Surrogate-model predictions

At the surrogate r2SCAN+rVV10 level, emplectite BiCuS₂(001)/cubic KMgF₃(100) shows an interfacial work of separation of 0.28 J/m2.